Estimates for ideal, clean interfaces

Calculations on NiS(11-20) (R3m)/Pt3Si(11-1) (C2/m) with ML-r²SCAN+rVV10 yield an ideal work of separation (W_sep) of 1.8 J m-2.